# Predictions of a model fitted to DFT for possibly hypothetical materials (not simulated directly)

Calculations on a neutral O vacancy in CaAl2Si2O7(OH)2·H2O in Cmcm (O-rich) with ML-r²SCAN+U yield an E_form of 4.89 eV.
With ML-r2SCAN, we obtain for ZrPd₈In₇ in C2 a G-modulus of 38.5 GPa.